ML estimates for real and hypothetical materials (not calculations)

ML-r2SCAN meta-GGA run on Rb2Ac2Ti3O10 (rubidium actinium titanium oxide) (I4/mmm, #139) finished: electron effective mass = 0.64 electron masses
ML-r2SCAN+rVV10 run on Ti-Zn-Al compound Ti4Zn3Al (Pmmm, #47) finished: formation energy = -0.31 eV per atom
ML-r2SCAN with HSE06 band edges run on TiBe2O4 (P42/mbc), interstitial Ti, in the growth that favours it most (remark: further charges may be stable) finished: formation energy with Fermi level in mid gap = -1.78 eV
ML-r2SCAN meta-GGA run on Ir3Ag/a-Al2O3 stack, interfacial oxygen 7 nm⁻² (remark: a learned potential made the glass; this method failed a lab check) finished: effective work function = 6.05 eV
ML-r2SCAN+rVV10 run on MnSbPPdF18 (P21/c, #14) finished: hole mass = 22.7 m_e
ML-r2SCAN meta-GGA run on Ta3Si/a-ZrO2 stack (remark: a learned potential made the glass) finished: unrelaxed work of separation = 2.90 J/m²
ML-r2SCAN+rVV10 run on bilayer CoNiTe4 (remark: this method failed a lab check) finished: work of separation = 0.713 J/m²
ML-r2SCAN meta-GGA run on Ni5Zn2Ge (I4/mmm) finished: bulk modulus = 190 GPa
ML-r2SCAN+rVV10 run on AuSn4(010) on a PtS(100) substrate (remark: this method failed a lab check) finished: work of separation = 1.65 J/m²
ML-r2SCAN meta-GGA run on Sr3Ru2Au2O10 (strontium ruthenium gold oxide) (I4mm, #107), (112) facet finished: surface energy = 0.94 J/m²
ML-HSE06 hybrid DFT run on K3LiGeO4 (Pbca) finished: predicted band gap = 5.19 eV
ML-r2SCAN+rVV10 run on monolayer WSSe (Se side down) on Ag(100) finished: unrelaxed work of separation = 0.66 J/m²
ML-r2SCAN meta-GGA run on Y5Ru4Pt (P4/mmm), (112) surface finished: work function = 3.43 eV
ML-r2SCAN with HSE06 band edges run on Cu2FeSiSe4 (I-42m, #121), Cr on the Fe site (Cr_{Fe}) (remark: further charges may be stable) finished: transition level above valence band (0/-1) = 1.37 eV
an ML model of a learned potential run on a-Si0.64Mg0.36Ox finished: density = 2.45 g/cm³
ML-r2SCAN meta-GGA run on Se in Mo at 600 K finished: free energy of segregation to grain boundaries = -1.47 eV
ML-r2SCAN+rVV10 run on cubic CdS(100) on a ZnCr2O4(100) substrate (remark: this method failed a lab check) finished: work of separation = 2.19 J/m²
ML-r2SCAN meta-GGA run on Ba3RhIO7 (Cmcm), (100) surface finished: surface energy = 0.50 J/m²
ML-r2SCAN meta-GGA run on Ba5TaP5 (barium tantalum phosphide) (Pbcm, #57) finished: electron effective mass = 1.06 electron masses
ML-r2SCAN+rVV10 with HSE06 band edges run on Ba4Sb2O(101) grown on AlN(10-10) finished: valence offset (film less substrate) = 2.51 eV
ML-r2SCAN meta-GGA run on Zr3Si2 (P4/mbm), (110) surface finished: work function = 3.78 eV
ML-DD-RSH-CAM run on Bi2Ti2O7 (bismuth titanium oxide) (C2/m, #12), Li interstitial (Li_{i}) (remark: further charges may be stable) finished: transition level above valence band (+1/0) = 3.81 eV
ML-r2SCAN with HSE06 band edges run on BaSb2B2O7 (R32, #155), N on the Sb site (N_{Sb}) (remark: further charges may be stable) finished: transition level above valence band (0/-1) = 2.44 eV
an ML model of a dielectric-dependent hybrid + SOC run on K0.5Ag0.5TaO3–BaZr0.5Ge0.5O3 heterointerface, (001) orientation, at the in-plane lattice constant of La0.5Y0.5Sc0.5Lu0.5O3 (remark: this method failed a lab check) finished: hole barrier from the first layer into the second = 0.37 eV